These calculated values have been blurred a little, so none is exact.

The approximate DFT-HSE06 transition level above valence band (+3/+1) for a carbon-for-nitrogen substitution (C_N) in wurtzite GaN (remark: the host may rearrange around C_N(+3)) is about 0.04 eV.
What does approximate DFT-r2SCAN give for the transition level above valence band (0/-1) of Mg on Hf's site next to Sc on Hf's site in monoclinic HfO2 (P21/c)? 0.47 eV.
The approximate DFT-HSE06 prediction for the transition level above valence band (0/-1) of a carbon-for-oxygen substitution paired with a potassium interstitial defect (C_O–K_i) in alpha-quartz SiO2 is 4.37 eV.
[approximate DFT-r2SCAN] The transition level above valence band (+1/0) for a sulfur-for-carbon substitution paired with a carbon monovacancy (S_C–V_C) in 4H-SiC (P6_3mc) is 1.3 eV.
Question: For an oxygen monovacancy paired with a hydrogen interstitial defect (V_O–H_i) in θ-Al2O3 (C2/m) (remark: the atom fills the vacancy), what is the transition level above valence band (+1/-1) in approximate PBE0? Answer: about 5.6 eV.
In approximate PBE0, the transition level above valence band (+1/0) associated with a hafnium-for-silicon substitution paired with a zirconium-for-silicon substitution (Hf_Si–Zr_Si) in quartz (SiO2) (P3_221) is 0.7 eV.
Applied to an aluminum-for-germanium substitution paired with an aluminum-for-germanium substitution (Al_Ge–Al_Ge) in argutite (GeO2), approximate PBE0 gives the transition level above valence band (-1/-2) as about 1.60 eV.
The transition level above valence band (-1/-2) that approximate DFT-HSE06 assigns to a carbon-for-silicon substitution paired with a carbon-for-silicon substitution (C_Si–C_Si) in alpha-quartz SiO2 (P3_221) (remark: the host may rearrange around C_Si–C_Si(-1); the host may rearrange around C_Si–C_Si(-2); some electrons of C_Si–C_Si(-2) may be the host's own) is about 6.80 eV.
This section concerns a fluorine-for-oxygen substitution paired with a phosphorus-for-silicon substitution (F_O–P_Si) in Si2N2O (Cmc2_1), whose transition level above valence band (+2/+1) in approximate PBE0 is 2.64 eV.
This section concerns a gallium-for-aluminum substitution paired with a germanium-for-aluminum substitution (Ga_Al–Ge_Al) in sapphire (Al2O3), whose transition level above valence band (+1/-1) in approximate DFT-HSE06 is about 5.62 eV.
For an oxygen monovacancy (V_O) in zircon-type HfSiO4, approximate PBE0 gives the transition level above valence band (0/-2) as about 6.66 eV.
For an indium-for-gallium substitution paired with a hydrogen interstitial defect (In_Ga–H_i) in hexagonal GaN, we find the approximate DFT-HSE06 transition level above valence band (+1/-1) to be about 2.94 eV.
Approximate DFT-r2SCAN predicts the transition level above valence band (+1/-1) for P on Si's site next to Zr on Si's site in alpha-quartz SiO2 (P3221) (remark: the host may rearrange around P_Si–Zr_Si(-1)) to be about 4.77 eV.
The transition level above valence band (+4/+2) obtained with approximate DFT-HSE06 for a tin-for-zinc substitution paired with a tin-for-zinc substitution (Sn_Zn–Sn_Zn) in wurtzite ZnO (P6_3mc) (remark: Sn_Zn–Sn_Zn(+4) may not be converged) is about 1.66 eV.
